Estimated by a model fitted to DFT

Within ML-HSE06, the Nb_Mo-Ca_Mo associate in 2H-molybdenum disulphide is found to have a binding energy (positive if they attract) (Ca_Mo(0) + Nb_Mo(-1) → Ca_Mo–Nb_Mo(-1)) of 0.21 eV.
The K_i-Fe_Al associate in aluminum nitride was studied in estimated HSE06, where its binding energy (positive if they attract) (Fe_Al(0) + K_i(+1) → Fe_Al–K_i(+1)) equals 0.2 eV.